Estimates, from a fitted model

# ML-estimated energy gap [eV]; ML-estimated thermal conductivity λ [W/(cm K)]; ML-estimated highest phonon frequency [cm⁻¹]; ML-estimated energy of formation [eV per atom]; ML-estimated Young's modulus E [gigapascals]
CsCdAlSe3 (Cmcm) is 2.9 0.0064 385 -1.15 27.4
Ba2.97Sr0.03PbO is 0.31 0.0057 188 -1.57 59
Mo0.61W0.39S2 is 2.0 0.77 464 -0.95 98
Mg0.07Ni0.93O (Fm-3m) is 3.9 0.163 497 -1.36 233
Cs2Ge3(AsSe5)2 is 1.9 0.0061 332 -0.53 24.8
Mn0.59N2SiZn0.41 is 3.7 0.096 952 -1.02 249
Zr3SnO8 is 5.0 0.051 746 -3.34 204
Fe4CoSb2W3O19 is 1.7 0.0276 892 -1.84 159
Rb3ZrTlS4 is 2.7 0.0066 371 -1.41 23.1
Al0.4Ga0.6As is 1.9 0.131 374 -0.51 108
BeGeAg2S4 is 2.9 0.0083 539 -0.53 66
K2PtSe2 is 1.6 0.0157 224 -1.01 40.0
RbSmSiS4 is 3.5 0.0102 537 -1.67 37.6
K6CuOs2Br14Cl2 is 1.5 0.00494 295 -1.20 16.2
Ba3Hg7Ge5Se20 is 2.1 0.00382 299 -0.68 41.4
KGdHgTe3 is 1.7 0.0065 178 -1.08 31.5
KIrBr4 is 2.1 0.0090 245 -0.96 17.6
Si0.7Sn0.3 is 0.77 0.253 470 0.05 111
Tl4CdBr6 is 3.1 0.00297 131 -0.93 21.3
In4SnO7 is 2.9 0.0394 679 -1.80 128
Bi3GeAg3Se8 is 0.64 0.00362 210 -0.28 44.5
Nd(InO2)3 is 3.2 0.053 635 -2.38 163
CaTi3Tb2O10 (Pnnm) is 3.3 0.0142 810 -3.56 237
Cs3Li(MoO4)2 is 4.5 0.0128 926 -2.25 29.5
Mg1.96Fe0.04SiO4 is 5.7 0.063 953 -3.17 210
CoC2O0.1S1.9N2 is 3.1 0.0389 2298 0.12 31.0
La2SnSe5 is 0.77 0.0091 214 -1.60 75
Ba1.02La0.001Sn0.979O3 is 3.1 0.097 637 -2.59 249
KCaFeF6 is 4.0 0.0249 579 -3.23 53
Si0.41Ge0.59 is 1.0 0.57 446 -0.03 138
Ho2NbO6 is 4.0 0.0187 833 -3.54 192
Gd2Ti2Se2O5 is 1.2 0.0244 638 -3.07 132